Output of a DFT surrogate for materials that may not exist (not first-principles results).

[ML-r2SCAN+rVV10 with HSE06 band edges] Cu₂SrGeTe₃Se (No. 8), fluorine-on-selenium substitution (remark: further charges may be stable): transition level above valence band (0/-1) = 0.31 eV